Ba₂PN₃ in Cmcm | ML-r²SCAN | hole eff. mass 1.17 m0
ZrWC2 in R-3m, (10-14) surface | ML-RPBE | DFT-RPBE adsorption energy E_ads of H -0.04 eV